# ML estimates for possibly hypothetical materials (not simulated directly)

Crystal & Space group & System & Functional & Remark & Result \\
\hline
Na$_{6}$O(10$\bar{1}$0) surface & P6$_{3}$/m, hexagonal & - & ML-r2SCAN & - & surface energy γ 0.2 J/m^2 \\
Hf$_{4}$PtS$_{10}$ & R3m, rhombohedral & - & ML-r2SCAN+rVV10 & - & E$_{form}$ -1.5 eV per atom \\
MgPt$_{2}$Ga & Cmcm, orthorhombic & - & ML-r2SCAN & - & bulk modulus B 152 GPa \\
Ni$_{71}$P$_{20}$Zr$_{9}$ glass & - & - & ML-r2SCAN & a learned potential made the glass & dens. 7.9 g/cm^3 \\
Zn$_{x}$Cd$_{1-x}$Se (x = 0.3125)/GaAs heterostructure (substrate: In$_{0.625}$Ga$_{0.375}$P(001)) & - & - & ML-HSE06 with spin–orbit coupling & this method failed a lab check & electron barrier from Zn$_{0.3125}$Cd$_{0.6875}$Se into GaAs 0.4 eV \\
K$_{2}$ScP$_{2}$W$_{2}$S$_{12}$ & P$\bar{1}$, triclinic & - & ML-r2SCAN & - & electronic contribution to the dielectric constant from r2SCAN 5.0 \\
Sr$_{6}$In$_{2}$S$_{9}$ & C2/c, monoclinic & neutral S vacancy, S-rich chemical potentials & ML-r2SCAN & - & formation energy E$_{f}$ 2.5 eV \\
KLi$_{6}$SbO$_{6}$ & R$\bar{3}$m, rhombohedral & - & ML-r2SCAN & - & E$_{form}$ -2.0 eV per atom \\